# Machine-learning estimates for possibly hypothetical materials (not calculations)

Pt3Cd (No. 65), (0 1 0) facet by ML-r2SCAN → work function Φ 4.8 eV
BiScRuO6 (No. 163) by ML-r2SCAN → plasma energy ħω_p 1.6 eV
Si in hcp Co at 500 K by ML-r2SCAN → Gibbs free energy of grain boundary segregation -0.3 eV
BHfVSiO8 (No. 4) by ML-r2SCAN → elastic shear modulus 71 GPa